ML-HSEsol gives orthorhombic HgNa₄S₃ (Amm2) an enthalpy of formation of -0.97 eV/atom.
ML-RPBE predicts that the (100) facet of monoclinic VMnSbO₆ (P2₁/c) has an E_ads(H) from RPBE of -0.21 eV.
ML-DFT-HSE06 predicts that tetragonal Mg₂Rb₃BrCl₆ (I4/mmm) has a predicted energy gap of 5.71 eV.
ML-HSE06+SOC predicts that the junction between Zn₀.₃₁₂₅Cd₀.₆₈₇₅Te and Hg₀.₃₇₅Cd₀.₆₂₅S₀.₂₅Te₀.₇₅, (001) orientation, at the in-plane lattice constant of CdTe (remark: this method failed a lab check) has a CBO (second layer relative to the first layer) of -0.76 eV.
an ML model of the study of a defect (r2SCAN+rVV10, against HSE06's band edges) predicts that manganese replacing indium (Mn_In) in monoclinic InHg₂AgS₄ (Cm) (remark: further charges may be stable) has an energy of formation of the defect with the Fermi energy at the gap centre, in the growth limit that favours it of 0.33 eV.
ML-r2SCAN with HSE06 band edges predicts that iodine replacing selenium (I_Se) in monoclinic SiIrSe (P2₁) (in the growth that favours it most) (remark: further charges may be stable) has a formation energy with the Fermi level at midgap of 2.34 eV.
ML-DFT-r2SCAN predicts that the (21-2) facet of monoclinic MoO₃ (P2/c) has a valence band maximum below the vacuum level of 8.46 eV.
ML-DFT-r2SCAN predicts that rhombohedral Ga₂Pd₇Mg₃ (R-3m) has a predicted energy gap of 0.00 eV.